Estimates for ideal, clean interfaces

When Ba (110)/NiSi (111) is calculated with ML-predicted r²SCAN+rVV10 (remark: this method has passed no lab check, and failed one on pairs that react), the W_sep is 2.1 J/m².
When AlInN2 (010) [wurtzite (10-10)] grown on MgGeN2 (100) is calculated with ML-predicted r²SCAN+rVV10, the W_sep is 3.7 J/m².
When NbTe4 (111) grown on InI (001) is calculated with ML-predicted r²SCAN+rVV10 (remark: this method failed a lab check: work of separation), the W_sep is 0.3 J/m².
We ran ML-predicted r²SCAN+rVV10 on P-4m2 Si3Ge(112) [diamond structure (110)] on Pnma Sb2S3(100) and found that its W_sep is 1.2 J/m².
We ran ML-predicted r²SCAN+rVV10 on CdAs2 (100) grown on CdTe (111)A and found that its W_sep is 0.8 J/m².
When Mo2N (001) grown on tetragonal GeO2 (110) is calculated with ML-predicted r²SCAN+rVV10 (remark: this method failed a lab check: work of separation), the W_sep is 2.1 J/m².
We ran ML-predicted r²SCAN+rVV10 on ScB12 (100) grown on CaSb2O6 (10-12) (remark: this method failed a lab check: work of separation) and found that its W_sep is 2.8 J/m².
When cubic GeTe (111) grown on MgB4 (100) is calculated with ML-predicted r²SCAN+rVV10, the W_sep is 0.9 J/m².
We ran ML-predicted r²SCAN+rVV10 on ZrIr3 (111) grown on MnF2 (101) (remark: this method failed a lab check: work of separation) and found that its W_sep is 1.6 J/m².
We ran ML-predicted r²SCAN+rVV10 on Cu3Au (111)/TaN-terminated Ta2N (−12−11) (remark: this method has passed no lab check, and failed one on pairs that react) and found that its W_sep is 3.2 J/m².
We ran ML-predicted r²SCAN+rVV10 on LaGaO3 (100) grown on Sb2S3 (100) and found that its W_sep is 0.4 J/m².
When Ru (0001)/GaPO4 (01−12) is calculated with ML-predicted r²SCAN+rVV10 (remark: this method failed a lab check: a work of adhesion's change between two substrates), the W_sep is 1.3 J/m².
When TiAl (101) grown on NaNO3 (0001) is calculated with ML-predicted r²SCAN+rVV10 (remark: this method failed a lab check: work of separation), the W_sep is 3 J/m².
When Pt (111) grown on MgPd (111) is calculated with ML-predicted r²SCAN+rVV10, the W_sep is 3.5 J/m².
When YbIn (100) grown on Ta3N5 (110) is calculated with ML-predicted r²SCAN+rVV10 (remark: this method failed a lab check: work of separation), the W_sep is 2 J/m².
When P63/mmc Ti(10-10) on P63/mmc Hf(10-10) is calculated with ML-predicted r²SCAN+rVV10, the W_sep is 4 J/m².
We ran ML-predicted r²SCAN+rVV10 on Co2Si (001) grown on NiSb (10-11) and found that its W_sep is 3.1 J/m².
We ran ML-predicted r²SCAN+rVV10 on Pm-3m PrCd(100) on Cmc21 Cs2S3(010) (remark: this method failed a lab check: work of separation) and found that its W_sep is 1.6 J/m².
We ran ML-predicted r²SCAN+rVV10 on P-31m Ta2N(0001) on Fm-3m Ac(111) and found that its W_sep is 3 J/m².
When CuZn(110) on IrSi(011) (MnP structure) is calculated with ML-predicted r²SCAN+rVV10 (remark: this method has passed no lab check, and failed one on pairs that react), the W_sep is 2.6 J/m².
We ran ML-predicted r²SCAN+rVV10 on Ta2Si (211) grown on NiB (111) and found that its W_sep is 4 J/m².
When Ca(001) on NbC(110) (rock salt structure) is calculated with ML-predicted r²SCAN+rVV10 (remark: this method has passed no lab check, and failed one on pairs that react), the W_sep is 2.8 J/m².
We ran ML-predicted r²SCAN+rVV10 on Y (0001)/V-terminated VB2 (0001) (remark: this method has passed no lab check, and failed one on pairs that react) and found that its W_sep is 3.3 J/m².
We ran ML-predicted r²SCAN+rVV10 on P42/mnm MgF2(100) on Fm-3m CsF(100) and found that its W_sep is 0.3 J/m².
When V3Sb (110) grown on NbIr3 (111) is calculated with ML-predicted r²SCAN+rVV10, the W_sep is 5.2 J/m².
When cubic ZrO2 (110) grown on YNiBi (110) is calculated with ML-predicted r²SCAN+rVV10, the W_sep is 1.5 J/m².
We ran ML-predicted r²SCAN+rVV10 on LaPd3 (110) grown on hexagonal BN (0001) (remark: this method failed a lab check: work of separation) and found that its W_sep is 0.7 J/m².
When VN (100) grown on AgScO2 (01-12) is calculated with ML-predicted r²SCAN+rVV10 (remark: this method failed a lab check: work of separation), the W_sep is 1.2 J/m².
When I4/mmm Pt2Si(100) on Cmcm NiB(111) is calculated with ML-predicted r²SCAN+rVV10, the W_sep is 2.8 J/m².
When La(111) on Ti-ended Ti3AlC2(0001) (312 MAX structure) is calculated with ML-predicted r²SCAN+rVV10 (remark: this method has passed no lab check, and failed one on pairs that react), the W_sep is 2.6 J/m².
We ran ML-predicted r²SCAN+rVV10 on La (001)/Si-terminated RuSi (111) (remark: this method has passed no lab check, and failed one on pairs that react) and found that its W_sep is 3.5 J/m².
When Fm-3m LaMg3(111) on R-3m MgB9N(0001) is calculated with ML-predicted r²SCAN+rVV10 (remark: this method failed a lab check: work of separation), the W_sep is 2.5 J/m².